Estimated by a model fitted to DFT

estimated HSE06 run on SiC (space group F-43m), Fe migration by the interstitial mechanism, 3C, charge +3 finished: migration barrier = 3.14 eV